PbScO₂F (P4mm, tetragonal), vacant O site, optimal growth conditions for forming the defect | ML-r²SCAN with HSE06 band edges (remark: further charges may be stable) | ΔH_f (E_F = E_VBM + E_g/2) 1.34 eV
Cs₂PdO₂ (Immm, orthorhombic), Cs-on-Pd antisite defect, optimal growth conditions for forming the defect | ML-r²SCAN with HSE06 band edges (remark: further charges may be stable) | ΔH_f (E_F = E_VBM + E_g/2) 2.18 eV
InYCO (P63mc), Y vacancy, in the growth that favours it most | ML-r²SCAN with HSE06 band edges (remark: further charges may be stable) | ΔH_f (E_F = E_VBM + E_g/2) 4.95 eV
Y3GaS6 (Cmc21), F on S's site, in the growth that favours it most | ML-r²SCAN with HSE06 band edges (remark: further charges may be stable) | ΔH_f (E_F = E_VBM + E_g/2) 0.57 eV
SbAsS4 (P-1), interstitial S, in the growth that favours it most | ML-r²SCAN+rVV10 with HSE06 band edges (remark: further charges may be stable) | ΔH_f (E_F = E_VBM + E_g/2) 0.70 eV
InAl₃Sb₄ (I4̄2m, tetragonal), interstitial H atom | an ML model of the study of a defect (r²SCAN, against HSE06's band edges) (remark: further charges may be stable) | formation energy of the defect with the Fermi level at mid-gap, under growth conditions that favour it 1.70 eV
Ge2SiS4 (P21/c), F on S's site, in the growth that favours it most | ML-r²SCAN+rVV10 with HSE06 band edges (remark: further charges may be stable) | ΔH_f (E_F = E_VBM + E_g/2) 1.04 eV
Ga5As3S3 (Pna21), O on As's site | an ML model of the study of a defect (r²SCAN+rVV10, against HSE06's band edges) (remark: further charges may be stable) | formation energy of the defect with the Fermi level at mid-gap, under growth conditions that favour it 1.96 eV
ruthenium diselenide (P2₁/c, monoclinic), Br at the Se position, optimal growth conditions for forming the defect | ML-r²SCAN with HSE06 band edges (remark: further charges may be stable) | ΔH_f (E_F = E_VBM + E_g/2) 1.33 eV
In₄Se₃S (Pmn2₁, orthorhombic), Zn at the S position, optimal growth conditions for forming the defect | ML-r²SCAN+rVV10 with HSE06 band edges (remark: further charges may be stable) | ΔH_f (E_F = E_VBM + E_g/2) 1.74 eV
ZrSnO₄ (I4₁/amd, tetragonal), Al at the Sn position, optimal growth conditions for forming the defect | ML-r²SCAN with HSE06 band edges (remark: further charges may be stable) | ΔH_f (E_F = E_VBM + E_g/2) 0.72 eV
YCrNbO7 (P2/c), O vacancy, in the growth that favours it most | ML-r²SCAN with HSE06 band edges (remark: further charges may be stable) | ΔH_f (E_F = E_VBM + E_g/2) 0.28 eV
La2ICl5 (Cm), interstitial H | an ML model of the study of a defect (r²SCAN+rVV10, against HSE06's band edges) (remark: further charges may be stable) | formation energy of the defect with the Fermi level at mid-gap, under growth conditions that favour it 1.78 eV
AgScP₂Se₆ (P3̄1c, trigonal), As at the Se position, optimal growth conditions for forming the defect | ML-r²SCAN+rVV10 with HSE06 band edges (remark: further charges may be stable) | ΔH_f (E_F = E_VBM + E_g/2) 0.94 eV
CaAl₂HfO₆ (Pccm, orthorhombic), vacant Ca site, optimal growth conditions for forming the defect | ML-r²SCAN with HSE06 band edges (remark: further charges may be stable) | ΔH_f (E_F = E_VBM + E_g/2) -0.40 eV
BaPb₅O₁₁ (P2₁/c, monoclinic), vacant Ba site, optimal growth conditions for forming the defect | ML-r²SCAN with HSE06 band edges (remark: further charges may be stable) | ΔH_f (E_F = E_VBM + E_g/2) 3.80 eV
HgZnS₂ (P4̄m2, tetragonal), S-on-Hg antisite defect, optimal growth conditions for forming the defect | ML-r²SCAN with HSE06 band edges (remark: further charges may be stable) | ΔH_f (E_F = E_VBM + E_g/2) 1.65 eV
hafnium titanate (P1̄, triclinic), interstitial Al atom | an ML model of the study of a defect (r²SCAN, against HSE06's band edges) (remark: further charges may be stable) | formation energy of the defect with the Fermi level at mid-gap, under growth conditions that favour it -1.18 eV
FeVO4 (I41/a), interstitial O | an ML model of the study of a defect (r²SCAN, against HSE06's band edges) (remark: further charges may be stable) | formation energy of the defect with the Fermi level at mid-gap, under growth conditions that favour it 3.07 eV
C₁₇H₁₉NO₂S (Cc, monoclinic), Se at the C position, optimal growth conditions for forming the defect | ML-r²SCAN with HSE06 band edges (remark: further charges may be stable) | ΔH_f (E_F = E_VBM + E_g/2) 1.40 eV
Bi₁₂SnO₂₀ (I23, cubic), interstitial H atom | an ML model of the study of a defect (r²SCAN, against HSE06's band edges) (remark: further charges may be stable) | formation energy of the defect with the Fermi level at mid-gap, under growth conditions that favour it 0.19 eV
RaAgAuGeS₄ (P2₁2₁2, orthorhombic), interstitial Sb atom | an ML model of the study of a defect (r²SCAN+rVV10, against HSE06's band edges) (remark: further charges may be stable) | formation energy of the defect with the Fermi level at mid-gap, under growth conditions that favour it 2.28 eV
Y₂Cr₃Ni₅Ag₅S₁₅ (P2₁2₁2₁, orthorhombic), Ni-on-Cr antisite defect, optimal growth conditions for forming the defect | ML-r²SCAN with HSE06 band edges (remark: further charges may be stable) | ΔH_f (E_F = E_VBM + E_g/2) 0.65 eV
barium magnesium carbonate (R3̄c, rhombohedral), La at the Ba position, optimal growth conditions for forming the defect | ML-r²SCAN with HSE06 band edges (remark: further charges may be stable) | ΔH_f (E_F = E_VBM + E_g/2) 0.73 eV
BeIn2SnP4 (I-42m), Sb on Sn's site | an ML model of the study of a defect (r²SCAN, against HSE06's band edges) (remark: further charges may be stable) | formation energy of the defect with the Fermi level at mid-gap, under growth conditions that favour it 1.02 eV
Zn₂GaPN₄ (Pmn2₁, orthorhombic), Zn-on-Ga antisite defect, optimal growth conditions for forming the defect | ML-r²SCAN with HSE06 band edges (remark: further charges may be stable) | ΔH_f (E_F = E_VBM + E_g/2) 0.52 eV
Sr2P6O17 (P21), interstitial H, in the growth that favours it most | ML-r²SCAN with HSE06 band edges (remark: further charges may be stable) | ΔH_f (E_F = E_VBM + E_g/2) 1.31 eV
BaSF (C2/m, monoclinic), Mn at the F position, optimal growth conditions for forming the defect | ML-r²SCAN with HSE06 band edges (remark: further charges may be stable) | ΔH_f (E_F = E_VBM + E_g/2) 3.11 eV
Hg2CdSe3 (Cc), Hg vacancy, in the growth that favours it most | ML-r²SCAN+rVV10 with HSE06 band edges (remark: further charges may be stable) | ΔH_f (E_F = E_VBM + E_g/2) 1.47 eV
copper(I) gallium oxide (R3̄m, rhombohedral), N at the O position, optimal growth conditions for forming the defect | ML-r²SCAN with HSE06 band edges (remark: further charges may be stable) | ΔH_f (E_F = E_VBM + E_g/2) 3.08 eV
aktashite (Cu₆Hg₃As₄S₁₂), Se at the As position, optimal growth conditions for forming the defect | ML-r²SCAN with HSE06 band edges (remark: further charges may be stable) | ΔH_f (E_F = E_VBM + E_g/2) 1.62 eV
WO3 (Pna21), Cu on W's site, in the growth that favours it most | ML-r²SCAN with HSE06 band edges (remark: further charges may be stable) | ΔH_f (E_F = E_VBM + E_g/2) 4.38 eV